Estimates, from a fitted model

For each compound: ML-estimated bandgap [electron volts]; ML-estimated melting temperature [K]; ML-estimated formation enthalpy per atom [eV atom⁻¹]; ML-estimated static dielectric constant ε(0); ML-estimated bulk modulus [GPa]
Er3Te5Cl6.95Br0.05 (space group P21/m) 1.75 921 -1.6 10.1 27
Os0.7Fe0.3P2 (space group Pnnm) 0.70 1669 -0.53 27.7 190
K2TeBr1.4Cl4.6 2.32 810 -1.3 9.5 16
Cs3Dy2Br9 5.07 1085 -2.2 7.8 14
Ba3Pr2P4S16 3.37 1288 -1.4 10.6 34
NaPW2O9 3.62 1215 -2.3 15.6 66
Na0.8K3.2Hf3S14 2.54 1059 -1.3 10.0 30
Rb6Yb3Ta3Cr2Se18 0.85 1320 -1.3 13.6 33